The following values are all machine-learning estimates of the named functional's results, rather than calculations or measurements. Some random noise has been added.

[ML-predicted r2SCAN+rVV10] The impurity-modified work of separation for Ru(0001) bonded to YF3(001) (β-YF3 structure) with C at 0.50 monolayer coverage in between (remark: this method failed a lab check: a work of adhesion's change between two substrates) is 0.2 J/m2.
Turning to Zn on a host lattice site at the buried interface of Os (hcp)-covered Ge(110) (remark: an idealized interface), the ML-predicted r2SCAN energy of segregation (dopant at the optimal interface site minus dopant in the semiconductor) amounts to about -0.6 eV.
The predicted segregation energy per atom (most stable interface position minus a position inside the semiconductor) for Si substituting for Ge at the interface of VSi2 on Ge(110) (remark: an idealized interface), using ML-predicted r2SCAN, is 0.0 eV.
The value we adopt for the ML-predicted HSE06 neutral-pair binding energy of a single Ag interstitial next to the Zr_Si substitutional defect in SiGe, ordered as zinc blende (the real alloy is random) is 1.85 eV.
Result for the nearest-neighbour pair of a substitutional Br atom and a substitutional In atom in Si, ML-predicted HSE06 level, neutral complex binding energy: about 2.5 eV.
